Machine-learning estimates, not calculations

{"formula": "fluorite-type calcium fluoride", "sg": "#225", "case": "interstitial Y (Y_{i}) diffusion, +3 charge state", "xc": "estimated r²SCAN", "migration barrier [eV]": 2.77}
{"formula": "Ga2O3", "sg": "C2/m", "case": "C migration by the vacancy mechanism, β-phase, on Ga's site, paired with a vacancy of Ga, charge -2", "xc": "ML-r²SCAN", "migration barrier [eV]": 3.06}